## HfTiSn (P63/mmc)
ML-r2SCAN results
ρλ along the most favorable axis: 49.9 ×10⁻¹⁶ Ω m²

## Y6Bi3GdTe2 (C2/m)
ML-r2SCAN+rVV10 results
ρλ along the most favorable axis: 25.4 ×10⁻¹⁶ Ω m²

## Mg2MoRu (P-1)
ML-r2SCAN results
ρλ along the most favorable axis: 13.0 ×10⁻¹⁶ Ω m²

## PdTaSe2 (P21/c)
ML-r2SCAN+rVV10 results
ρλ along the most favorable axis: 36.7 ×10⁻¹⁶ Ω m²

## Ce14Cu2PbS3O21 (Pnma)
ML-r2SCAN results
ρλ along the most favorable axis: 119 ×10⁻¹⁶ Ω m²

## Ti3Nb2Ir (Cmmm)
ML-r2SCAN results
ρλ along the most favorable axis: 7.8 ×10⁻¹⁶ Ω m²

## YbAl5V (P-3m1)
ML-r2SCAN results
ρλ along the most favorable axis: 19.0 ×10⁻¹⁶ Ω m²

## Ba2In3SnGe4 (P-4m2)
ML-r2SCAN results
ρλ along the most favorable axis: 13.7 ×10⁻¹⁶ Ω m²

## Sr4Rh3Ti (Pmm2)
ML-r2SCAN results
ρλ along the most favorable axis: 21.5 ×10⁻¹⁶ Ω m²

## TiCo2As2 (P-3m1)
ML-r2SCAN results
ρλ along the most favorable axis: 16.3 ×10⁻¹⁶ Ω m²

## Ag3Zn2Sn6 (R-3m)
ML-r2SCAN results
ρλ along the most favorable axis: 10.7 ×10⁻¹⁶ Ω m²

## Sc6C2OP3 (C2/m)
ML-r2SCAN results
ρλ along the most favorable axis: 19.1 ×10⁻¹⁶ Ω m²